Machine-learning estimates, not calculations

When a Se_As-Cl_As pair in zinc-blende boron arsenide is calculated with surrogate DFT-HSE06, the pairing energy for E_F at the VBM (positive means attraction) is -0.81 eV.